| Compound | Method | Remark | Result |
|---|---|---|---|
| C2/c LiTa3O8(110) on R3m BaTiO3(11-20) | ML-r2SCAN+rVV10 with HSE06 band edges | - | electron barrier from BaTiO3 into LiTa3O8 0.51 eV |
| BaTiO3(11-20) (R3m)/Bi2OS2(001) (P4/nmm) stack | ML-r2SCAN+rVV10 with HSE06 band edges | - | electron barrier from Bi2OS2 into BaTiO3 0.76 eV |
| PrBr3(10-10) (P6_3/m)/CaMg2As2(10-11) (P-3m1) stack | ML-r2SCAN+rVV10 with HSE06 band edges | 4f levels left out | electron barrier from CaMg2As2 into PrBr3 -1.00 eV |
| Ag2O(100) (Pn-3m)/CaSm2O4(111) (Fd-3m) stack | ML-r2SCAN+rVV10 with HSE06 band edges | 4f levels left out | electron barrier from CaSm2O4 into Ag2O -3.49 eV |
| CdS(110) (F-43m)/AlInP2(001) (P-4m2) [zincblende (100)] stack, fit 3 | ML-r2SCAN+rVV10 with HSE06 band edges | - | electron barrier from AlInP2 into CdS -0.86 eV |
| R-3m B(10-11) on Pna21 MgSiN2(100) | ML-r2SCAN+rVV10 with HSE06 band edges | - | electron barrier from MgSiN2 into B -0.76 eV |
| Fm-3m Na2Te(110) on Pnma YScO3(001), fit 2 | ML-r2SCAN+rVV10 with HSE06 band edges | - | electron barrier from YScO3 into Na2Te -2.47 eV |
| InAs(111)A (F-43m)/PbO(100) (Pbcm) stack | ML-r2SCAN+rVV10 with HSE06 band edges | - | electron barrier from PbO into InAs -1.02 eV |
| Cu2SiSe3(010) (Cc)/Sb2Se3(101) (Pnma) stack | ML-r2SCAN+rVV10 with HSE06 band edges | - | electron barrier from Sb2Se3 into Cu2SiSe3 0.70 eV |
| Ama2 Sr2GeSe4(100) on P63/mmc MoSe2(0001) | ML-r2SCAN+rVV10 with HSE06 band edges | - | electron barrier from MoSe2 into Sr2GeSe4 1.30 eV |
| CdZnTe2(112) (P-4m2) [zincblende (110)]/BiCuS2(100) (Pnma) stack | ML-r2SCAN+rVV10 with HSE06 band edges | - | electron barrier from BiCuS2 into CdZnTe2 0.52 eV |
| I-42d CuPN2(100) on Fd-3m ZnFe2O4(100) | ML-r2SCAN+rVV10 with HSE06 band edges | - | electron barrier from ZnFe2O4 into CuPN2 1.30 eV |